Neural-network predictions for materials that may not exist (not calculations):

ML-r²SCAN+rVV10 gives amorphous Au83Hf13Si4 oxide (remark: a learned potential made the glass) a mass density of 8.77 g cm⁻³.

ML-r²SCAN+rVV10 gives non-crystalline P$_{30.7}$O$_{54}$N$_{15.2}$ (remark: a learned potential made the glass) a mass density of 2.63 g cm⁻³.